ML-r2SCAN gives triclinic BaGeB2Te6 in P1, no. 1 a largest thickness-shear coupling k² of 11.8 %.
ML-GW (G0W0@r2SCAN) predicts that In2TeS2 in I41md has a predicted spin-orbit-corrected direct band-gap energy of 2.84 eV.
ML-r2SCAN+U predicts that tetragonal strontium metaniobate (SrNb2O6) in P42/mnm, no. 136 has a vibrational free energy at 100 K of 60.4 meV atom⁻¹.
ML-r2SCAN predicts that tetragonal La12YMg3 in P4/mmm, no. 123 has a lowest plasma frequency ωp of 2.45 eV.
ML-r2SCAN predicts that SrSi4O9 in P-6c2 has a mean sound speed of 5.13 km/s.
ML-r2SCAN predicts that orthorhombic Sr2NiC4 in Ibam, no. 72 has a Re εr at 633 nm wavelength of 3.4.
ML-r2SCAN predicts that cubic BaRuIn3 in Pm-3m, no. 221 has a spin polarization ratio at the Fermi level of 12 %.
ML-r2SCAN predicts that orthorhombic K2RhO3 in Immm, no. 71 has a cohesive energy of 3.87 eV/atom.
ML-r2SCAN with spin–orbit coupling gives triclinic C18H15BrF3NO in P1, no. 1 a SOC-induced valence-band spin splitting of 0.09 meV.
ML-r2SCAN+U predicts that ScWO4 in Cmmm has a vibrational free energy at 200 K of 60.9 meV atom⁻¹.
ML-r2SCAN gives Ca2Mg6Nb5V5 in I4/mmm an Im ε_inter at ħω = 2 eV of 22.1.
ML-r2SCAN predicts that tetragonal RhSc8 in I4/mmm, no. 139 has an optical absorption per unit volume of a small spherical particle in water between 400 and 700 nm of 21.7 μm²/μm³.